Q: What does ML-r²SCAN give for Ba1 Os4 Sb12 (space group Im-3, #204)?
A: The plasma frequency is 1.88 eV.